Machine-learning estimates for materials that may not exist (not first-principles results).

crystal	symmetry	case	method	remark	result
AlLa<sub>6</sub>Zn<sub>2</sub>	P-62m, hexagonal	-	ML-r²SCAN	-	bulk over shear modulus 2.45
melt-quenched amorphous Ta<sub>2</sub>O<sub>5</sub>–WO<sub>3</sub>–SiO<sub>2</sub> (42.9 mol% Ta<sub>2</sub>O<sub>5</sub>, 47.1 mol% WO<sub>3</sub>, 10 mol% SiO<sub>2</sub>)	-	-	ML-r2SCAN+rVV10	a learned potential made the glass	mean coordination of the cations 5.28
Nb<sub>2</sub>PtS<sub>6</sub>	C2/m, monoclinic	-	ML-r2SCAN+rVV10	probably metallic, and in good metals electrons carry most of the heat	minimum lattice thermal conductivity 0.658 W/(m K)
Si9H13FN6S3	P-1	-	ML-HSE06	-	estimated band gap with spin-orbit coupling 4.88 eV
Cl<sub>11</sub>CsInK<sub>3</sub>MnSn	Pm, monoclinic	-	ML-r2SCAN+U+rVV10 shifted to the HSE06 gap	-	efficiency of an ideal solar cell 0.5 μm thick by direct absorption 1.2 %
melt-quenched amorphous In<sub>29</sub>Te<sub>13</sub>Se<sub>58</sub> (at.%)	-	-	ML-r2SCAN+rVV10	a learned potential made the glass	mean coordination 3.3
BP<sub>3</sub>Si<sub>4</sub>Ti<sub>8</sub>	P6<sub>3</sub>/mmc, hexagonal	-	ML-r²SCAN	-	volume 14.8 Å³ per atom
Cu<sub>3</sub>KTe<sub>2</sub>	C2/m, monoclinic	H at an interstitial site (H<sub>i</sub>)	ML-HSE06	further charges may be stable	transition level below conduction band (0/-1) 1.11 eV
melt-quenched amorphous P<sub>0.65</sub>Zr<sub>0.22</sub>Al<sub>0.13</sub>O<sub>1.38</sub>N<sub>0.59</sub>	-	-	ML-r2SCAN+rVV10	a learned potential made the glass	mean bond length 1.796 Å
C<sub>27</sub>IrSi<sub>26</sub>	F-43m, cubic	-	ML-r²SCAN	-	magnetisation 0.019 T
Cd<sub>5</sub>Ge<sub>6</sub>Mg<sub>3</sub>P<sub>17</sub>	Pbcn, orthorhombic	at a temperature of 300 K	ML-r2SCAN+rVV10	-	heat capacity weighted anharmonic linewidth percent of frequency 1.35
As<sub>2</sub>CrO<sub>8</sub>Zn<sub>2</sub>	P2<sub>1</sub>/c, monoclinic	-	ML-r2SCAN+U	-	distance to the next conduction band of its spin 1.12 eV